| compound | space group | method | remark | result |
|---|---|---|---|---|
| cubic NaBr(100) on an orthorhombic BaSi2O5(100) substrate | - | ML-r²SCAN+rVV10 with HSE06 band edges | - | band offset VBM(NaBr) − VBM(BaSi2O5) 1.03 eV |
| a-Ti-Ta-Ca-O (cation ratio Ti:Ta:Ca = 44:40:16) | - | ML-r²SCAN+rVV10 | a learned potential made the glass | elastic modulus 98 GPa |
| MnCu2Ni6B2P2O18 | P-1, No. 2 | ML-r²SCAN+U | - | bulk elastic modulus 161 GPa |
| HoPd2Si2 | I4/mmm, No. 139 | ML-r2SCAN | - | shear modulus 59 GPa |
| La3Pt2Al4 | C2/m, No. 12 | ML-r2SCAN | - | heat of formation -0.87 eV per atom |
| Ta2Co/Ge(001) stack | - | ML-r2SCAN | - | interfacial energy σ 0.75 J m-2 |
| W on GaN(000-1) | - | ML-r²SCAN with HSE06 band edges | this method failed a lab check | n-SBH 1.06 eV |
| PrOs4B4 | Ibca, No. 73 | ML-HSE06 | 4f levels left out | estimated electronic band gap 0.00 eV |
| BaSrGa2Se5 | Pbca, No. 61 | ML-r²SCAN+rVV10 | - | effective mass (holes) 1.56 mₑ |
| MgSe0.5Te0.5/In0.25Ga0.75As0.625Sb0.375 on AlAs0.875Sb0.125(001) | - | ML-HSE06 with spin–orbit coupling | this method failed a lab check | band offset CBM(In0.25Ga0.75As0.625Sb0.375) − CBM(MgSe0.5Te0.5) -0.61 eV |
| Y3In4 | Immm | ML-r2SCAN | - | estimated electronic band gap 0.00 eV |
| amorphous Ge6Si29Te65 (at.%) | - | ML-r²SCAN+rVV10 | a learned potential made the glass | elastic modulus 17.6 GPa |